# Surrogate-model predictions for real and hypothetical materials (not calculations)

* Bi2GaSr in No. 66, point defect V_Ga (q = 0), at the Ga-rich extreme: ML-r2SCAN+rVV10 E_form 0.21 eV
* BaSi2Cr in Cmcm, neutral Si vacancy, Si-rich: ML-r2SCAN E_form 1.31 eV